Crystal  Space group  System  Functional  Remark  Result
orthorhombic Na₂DyMoO₄(PO₄)  Ibca, orthorhombic  -  ML-DFT (r2SCAN)  -  shear modulus 32.3 GPa
orthorhombic Mo₂PdB₂  Pnnm, orthorhombic  (211) facet  ML-DFT (r2SCAN)  -  γ_surf 2.59 J m⁻²
Ga₀.₄₃₇₅In₀.₅₆₂₅As–Al₀.₀₆₂₅Ga₀.₉₃₇₅As₀.₅₆₂₅Sb₀.₄₃₇₅ heterointerface, (110) orientation, at the in-plane lattice constant of In₀.₈₁₂₅Ga₀.₁₈₇₅P  -  -  ML-HSE06 with spin–orbit coupling  this method failed a lab check  valence band offset E_v(In₀.₅₆₂₅Ga₀.₄₃₇₅As) − E_v(Al₀.₀₆₂₅Ga₀.₉₃₇₅As₀.₅₆₂₅Sb₀.₄₃₇₅) -0.28 eV
tetragonal Ba₂BiBr  I4₁/amd, tetragonal  -  ML-r2SCAN+rVV10  -  predicted band gap 0.78 eV